Estimated by a model fitted to DFT

## film of SrGa₄(112) (I4/mmm) on NdS(100) (Fm3̄m)
ML-estimated r²SCAN+rVV10 results
work of separation: 1.06 J/m²

## film of Ir(110) (Fm3̄m) on Ti₂AlN(101̄0) (P6₃/mmc)
ML-estimated r²SCAN+rVV10 results
work of separation: 3.75 J/m²

## film of Ge(111) (Fd3̄m) on PrBr₃(101̄0) (P6₃/m)
ML-estimated r²SCAN+rVV10 results
work of separation: 0.36 J/m²

## P63/mmc PdTe(0001) on Fm-3m SrS(100)
ML-estimated r²SCAN+rVV10 results
remark: this method failed a lab check: work of separation
work of separation: 1.01 J/m²

## film of La₁₀Si₈O₃(101̄0) (P6/mmm) on BaGeO₃(001) (P2₁2₁2₁)
ML-estimated r²SCAN+rVV10 results
remark: this method failed a lab check: work of separation
work of separation: 1.34 J/m²

## film of NbB(010) (Cmcm) on Y₂BiO₂(103) (I4/mmm)
ML-estimated r²SCAN+rVV10 results
work of separation: 2.55 J/m²

## I4/mcm Hf2Si(001) on P43212 Y2Ge2O7(001)
ML-estimated r²SCAN+rVV10 results
remark: this method failed a lab check: work of separation
work of separation: 2.49 J/m²

## film of TaO₂(100) (P4₂/mnm) on TbZn(110) (Pm3̄m)
ML-estimated r²SCAN+rVV10 results
work of separation: 2.09 J/m²